Rough figures, taken from calculations and perturbed at random.

Our approximate HSE06 + SOC estimate of the hole barrier from the first layer into the second for the Cd₀.₃₁₂₅Mg₀.₆₈₇₅S₀.₅₆₂₅Te₀.₄₃₇₅/CdS₀.₂₅Se₀.₆₂₅Te₀.₁₂₅ heterojunction, pseudomorphic on CdSe(001) is about -0.01 eV.
Applied to the Se_Si defect with 1 Ti and 4 Si in its coordination shell at site 8 in plane 3 of the Si/a-Ti₀.₅₀Si₀.₅₀ junction (wide sample 1), approximate r²SCAN (VASP, relaxed) gives the segregation energy from the bulk as -1.35 eV.
Using approximate r²SCAN, we find that the solute-vacancy binding energy (positive if they attract) for V(Au)-mediated Si(Au) diffusion in fcc Au is about 0.3 eV.
Density functional theory with approximate r²SCAN puts the segregation energy at the deepest site for nickel containing dissolved phosphorus at 450 kelvin at -1.14 eV.
Note that the approximate HSE binding energy (positive if they attract) (between neutral defects) for the oxygen–nitrogen complex (O(C)–Nᵢ) in 4H-SiC (remark: O_C–N_i(0) can rearrange into a lower defect; O_C–N_i can rearrange into a lower defect; N_i can rearrange into a lower defect) is about 2.79 eV.
